Approximate values from a learned model.

- FePS (P2₁/c, No. 14), oxygen-for-sulfur substitution (OS): ML-r2SCAN with HSE06 band edges (remark: further charges may be stable) transition level above valence band (+1/0) 0.66 eV
- ScCuSrSe₃ (P2₁/m, No. 11), magnesium-for-copper substitution (MgCu): ML-r2SCAN with HSE06 band edges (remark: further charges may be stable) transition level above valence band (+1/0) 1.26 eV
- MgSiP₂ (I4̄2d, No. 122), antimony-for-silicon substitution (SbSi): ML-r2SCAN with HSE06 band edges (remark: further charges may be stable) transition level above valence band (+1/0) 1.78 eV
- cryolite-type ErK₃F₆ (P2₁/c, No. 14), magnesium-for-erbium substitution (MgEr): ML-r2SCAN with HSE06 band edges (remark: further charges may be stable; 4f levels left out) transition level above valence band (+1/0) 1.62 eV
- SnBaF₆ (R3̄, No. 148), antimony-for-tin substitution (SbSn): ML-DD-RSH-CAM (remark: further charges may be stable) transition level above valence band (+1/0) 8.16 eV
- TaAlO₄ (I4₁md, No. 109), fluorine-for-oxygen substitution (FO): ML-HSE06 (remark: further charges may be stable) transition level above valence band (+1/0) 3.74 eV
- Zn₂TeSe (P4̄m2, No. 115), tellurium self-interstitial (Teᵢ): ML-r2SCAN+rVV10 with HSE06 band edges (remark: further charges may be stable) transition level above valence band (+1/0) 0.33 eV
- InBa₂F₇ (P4/mbm, No. 127), barium self-interstitial (Baᵢ): ML-HSE06 (remark: further charges may be stable) transition level above valence band (+1/0) 5.90 eV
- VZnBiO₅ (P2₁/c, No. 14), interstitial lithium atom (Liᵢ): ML-r2SCAN with HSE06 band edges (remark: further charges may be stable) transition level above valence band (+1/0) 3.23 eV
- Au₂O₃ (Fdd2, No. 43), fluorine-for-oxygen substitution (FO): ML-DD-RSH-CAM (remark: further charges may be stable) transition level above valence band (+1/0) 1.71 eV
- ZnGeN₂ (Pna2₁, No. 33), antisite germanium on the nitrogen sublattice (GeN): ML-DD-RSH-CAM (remark: further charges may be stable) transition level above valence band (+1/0) 1.60 eV
- SbLaSe4 (P-1), F on Se's site: ML-r2SCAN+rVV10 with HSE06 band edges (remark: further charges may be stable) transition level above valence band (+1/0) 0.77 eV
- Ga₃InN₄ (P4̄3m, No. 215), tin-for-indium substitution (SnIn): ML-r2SCAN with HSE06 band edges (remark: further charges may be stable) transition level above valence band (+1/0) 2.12 eV
- SiC (P6₃mc, No. 186), nitrogen-for-carbon substitution (NC): ML-r2SCAN with HSE06 band edges (remark: further charges may be stable) transition level above valence band (+1/0) 2.93 eV
- Hf₇Ba₂O₁₆ (R3̄, No. 148), vacant oxygen site (VO): ML-DD-RSH-CAM (remark: further charges may be stable) transition level above valence band (+1/0) 4.89 eV
- TaAgO₃ (R3̄c, No. 167), titanium-for-tantalum substitution (TiTa): ML-DD-RSH-CAM (remark: further charges may be stable) transition level above valence band (+1/0) 0.90 eV
- CdF2 (Pbcn), Sn on Cd's site: ML-r2SCAN with HSE06 band edges (remark: further charges may be stable) transition level above valence band (+1/0) 4.49 eV
- Ca₉As₂Se₆ (P3̄1m, No. 162), germanium-for-arsenic substitution (GeAs): ML-r2SCAN+rVV10 with HSE06 band edges (remark: further charges may be stable) transition level above valence band (+1/0) 0.17 eV
- MnLiFrSeO (I4̄m2, No. 119), antimony-for-manganese substitution (SbMn): ML-DD-RSH-CAM (remark: further charges may be stable) transition level above valence band (+1/0) 2.66 eV
- TaMg₂N₃ (C2/m, No. 12), thulium-for-magnesium substitution (TmMg): ML-HSE06 (remark: further charges may be stable; 4f levels left out) transition level above valence band (+1/0) 2.09 eV
- N₂H₈SiF₆ (Fm3̄m, No. 225), vacant hydrogen site (VH): ML-HSE06 (remark: further charges may be stable) transition level above valence band (+1/0) 1.70 eV
- Sm2HfS5 (Pnma), Nb on Sm's site: ML-HSE06 (remark: further charges may be stable; 4f levels left out) transition level above valence band (+1/0) 1.06 eV
- Ca2P2S6 (P21/c), As on S's site: ML-r2SCAN with HSE06 band edges (remark: further charges may be stable) transition level above valence band (+1/0) 1.43 eV
- Ba₂GeO₃ (P6₃, No. 173), chlorine-for-oxygen substitution (ClO): ML-r2SCAN with HSE06 band edges (remark: further charges may be stable) transition level above valence band (+1/0) 2.00 eV